A fitted model's guesses for materials that may not exist (not simulated directly).

Q: What does ML-r²SCAN give for LuAgIrS4 (#6)?
A: The interband ε2 (0.75 eV) is 4.87.

Q: What does ML-r²SCAN give for La8RhIr3Au4 (#166)?
A: The interband ε2 (0.75 eV) is 19.7.

Q: What does ML-r²SCAN give for Hf6Zr3Al8Fe3W (#166)?
A: The interband ε2 (0.75 eV) is 47.4.

Task: estimate the ML-r²SCAN result for Sc2Hf2Se (#166).
Answer: interband ε2 (0.75 eV) 35.0

Task: estimate the ML-r²SCAN result for Ba2TiNi3As4 (P-4m2).
Answer: interband ε2 (0.75 eV) 18.7

Q: What does ML-r²SCAN give for Mg2PdZn (#63)?
A: The interband ε2 (0.75 eV) is 51.

Q: What does ML-r²SCAN give for SrNb4N5 (#160)?
A: The interband ε2 (0.75 eV) is 22.5.

Q: What does ML-r²SCAN give for MgHfPd2Sb2 (P2/m)?
A: The interband ε2 (0.75 eV) is 7.9.

Task: estimate the ML-r²SCAN result for V2Ir3B5 (#44).
Answer: interband ε2 (0.75 eV) 42.1

Task: estimate the ML-r²SCAN result for Ti2RhAl (#139).
Answer: interband ε2 (0.75 eV) 47.2

Q: What does ML-r²SCAN give for SrNiAuSn2 (#129)?
A: The interband ε2 (0.75 eV) is 34.6.

Task: estimate the ML-r²SCAN result for Ti4In2Cu5Bi2 (P4/mmm).
Answer: interband ε2 (0.75 eV) 38.0

Task: estimate the ML-r²SCAN+rVV10 result for ThSbIrS5 (#139).
Answer: interband ε2 (0.75 eV) 5.6

Task: estimate the ML-r²SCAN result for Sr5CaMg (P4/mmm).
Answer: interband ε2 (0.75 eV) 36.9

Task: estimate the ML-r²SCAN result for BaZn7Al5 (#44).
Answer: interband ε2 (0.75 eV) 103

Q: What does ML-r²SCAN give for TaNiPdSi (F-43m)?
A: The interband ε2 (0.75 eV) is 19.0.

Task: estimate the ML-r²SCAN result for CuRhSiGe (#216).
Answer: interband ε2 (0.75 eV) 37.5

Task: estimate the ML-r²SCAN result for Sr7Ca6Mg8Pd4 (#160).
Answer: interband ε2 (0.75 eV) 47.2

Q: What does ML-r²SCAN give for Ca3Pd4Al4 (#71)?
A: The interband ε2 (0.75 eV) is 52.

Task: estimate the ML-r²SCAN result for VRuIrZn (#216).
Answer: interband ε2 (0.75 eV) 14.3

Q: What does ML-r²SCAN give for Hf2ZrRhAu2Al3 (#38)?
A: The interband ε2 (0.75 eV) is 34.7.

Task: estimate the ML-r²SCAN result for GeNi5Si3 (#63).
Answer: interband ε2 (0.75 eV) 32.4

Q: What does ML-r²SCAN give for Ca3YPt4 (#139)?
A: The interband ε2 (0.75 eV) is 17.2.

Task: estimate the ML-r²SCAN result for YMgAuSi2 (#119).
Answer: interband ε2 (0.75 eV) 26.5